Output of a DFT surrogate for materials that may not exist:

ML-r2SCAN meta-GGA run on orthorhombic Mg6CoNiAg4 (space group Pmmn) finished: energy of the lowest plasmon mode = 10.1 eV
ML-r2SCAN meta-GGA run on Sc8GeSb3Te4 (space group P3m1) finished: energy of the lowest plasmon mode = 16.3 eV
ML-r2SCAN+rVV10 run on La6Si2O3S (space group C2/m) finished: energy of the lowest plasmon mode = 11.6 eV
ML-r2SCAN meta-GGA run on orthorhombic Y6Rh2Zn (space group Immm) finished: energy of the lowest plasmon mode = 12.2 eV
ML-r2SCAN meta-GGA run on Nb6Mo5Rh (space group Immm) finished: energy of the lowest plasmon mode = 10.8 eV
ML-r2SCAN meta-GGA run on rhombohedral Ca2Mg3Ga (space group R-3m) finished: energy of the lowest plasmon mode = 11.0 eV
ML-r2SCAN meta-GGA run on Cr4SnC2Sb (space group P-6m2) finished: energy of the lowest plasmon mode = 15.9 eV
ML-r2SCAN meta-GGA run on monoclinic Sr7Cu2SiPd19 (space group Pm) finished: energy of the lowest plasmon mode = 8.9 eV
ML-r2SCAN meta-GGA run on Pt8GeAu3 (space group C2/m) finished: energy of the lowest plasmon mode = 23.7 eV
ML-r2SCAN meta-GGA run on Ba3Mg3In3Mo2RhAu4 (space group Pm) finished: energy of the lowest plasmon mode = 10.6 eV
ML-r2SCAN meta-GGA run on cubic ScPdAuGa (space group F-43m) finished: energy of the lowest plasmon mode = 12.9 eV
ML-r2SCAN meta-GGA run on trigonal Y2TiN3 (space group P-3m1) finished: energy of the lowest plasmon mode = 3.3 eV
ML-r2SCAN meta-GGA run on Mg7Au2In (space group P2/m) finished: energy of the lowest plasmon mode = 10.5 eV
ML-r2SCAN meta-GGA run on triclinic Sm3Ta15Ga8Pd6 (space group P1) finished: energy of the lowest plasmon mode = 17.2 eV
ML-r2SCAN meta-GGA run on Hf4Ni15Sn (space group P4/mmm) finished: energy of the lowest plasmon mode = 15.6 eV
ML-r2SCAN meta-GGA run on Ca12Mg4AgPd7 (space group Immm) finished: energy of the lowest plasmon mode = 8.8 eV